Surrogate-model predictions (not calculations)

We ran ML-DD-RSH-CAM on Mn on Ca's site in CaF2 (Pnma) (remark: further charges may be stable) and found that its charge-state transition level (+/0) referenced to the VBM is 5.0 eV.

When a N dopant on a Se site in RuPSe (P2_1/c) is calculated with ML-HSE06 (remark: further charges may be stable), the charge-state transition level (+/0) referenced to the VBM is 0.2 eV.

When an Yb dopant on a Mg site in MgTe2O5 (Pbcn) is calculated with ML-r²SCAN with HSE06 band edges (remark: further charges may be stable), the charge-state transition level (+/0) referenced to the VBM is 2.4 eV.

When an O-site vacancy in Tl2GeTe3O12 (R-3m) is calculated with ML-HSE06 (remark: further charges may be stable), the charge-state transition level (+/0) referenced to the VBM is 2.0 eV.

We ran ML-r²SCAN+rVV10 with HSE06 band edges on an In dopant on a Cd site in Cd3Mg2TeS4 (I-4m2) (remark: further charges may be stable) and found that its charge-state transition level (+/0) referenced to the VBM is 1.7 eV.

We ran ML-r²SCAN with HSE06 band edges on a Si-site vacancy in ZnSiAs2 (zinc silicon arsenide) (I-42d) (remark: further charges may be stable) and found that its charge-state transition level (+/0) referenced to the VBM is 0.4 eV.

When a N dopant on an As site in Sr2BaAs2 (P-3m1) is calculated with ML-r²SCAN+rVV10 with HSE06 band edges (remark: further charges may be stable), the charge-state transition level (+/0) referenced to the VBM is 0.4 eV.

We ran ML-HSE06 on As on Al's site in In2AlAs3 (I-4m2) (remark: further charges may be stable) and found that its charge-state transition level (+/0) referenced to the VBM is 0.7 eV.